* 1L h-BN/Cd (0001): ML-r2SCAN+rVV10 work of adhesion W_adh for rigid separation 0.32 J/m2
* amorphous SiO2/HfO2 with an oxide layer of 75% Sn and 25% Tm: ML-r2SCAN (remark: a learned potential made the glass; this method failed a lab check; the HfO2 is largely crystalline) threshold-voltage change (ΔV_TH) -0.065 V
* BaGeI4 (C2/m): ML-HSE06 predicted band gap 3.00 eV
* orthorhombic K3PO4 (Pmn2_1), point defect Vac_O: ML-DD-RSH-CAM (remark: further charges may be stable) (0/1+) thermodynamic transition level above the valence band edge 4.44 eV
* Ba0.5Ca0.5TiO3/SrSn0.5Ti0.5O3 heterostructure on Sr0.5Pb0.5HfO3(001): an ML model of a dielectric-dependent hybrid+SOC (remark: this method failed a lab check) valence-band offset (Ba0.5Ca0.5TiO3 minus SrSn0.5Ti0.5O3) 0.58 eV
* tetragonal Ca3Mn2O7 (I4/mmm): ML-r2SCAN+U (remark: without LO-TO splitting) ω_max(Γ) 730 cm-1
* Fm-3m Co2FeGa(111) on R-3 CaPdF6(01-12): ML-r2SCAN+rVV10 with HSE06 band edges (remark: this method failed a lab check) E_c − E_F at the interface 0.97 eV
* LaScO3/CaSnO3 heterostructure on YSc0.25In0.75O3(001): an ML model of a dielectric-dependent hybrid+SOC (remark: this method failed a lab check) conduction-band offset (CaSnO3 minus LaScO3) -2.25 eV